Estimates, from a fitted model

We take the ML-estimated effective mass of GdTe2AgSiS2 to be 1.04 m₀.